Learned estimates of DFT results (not simulated directly)

SnZn2Rh4Ni (P4/mmm), Rh and Zn on each other's sites, charge: 0 by ML-r2SCAN meta-GGA -> ΔE for site exchange of a nearby atom pair 0.87 eV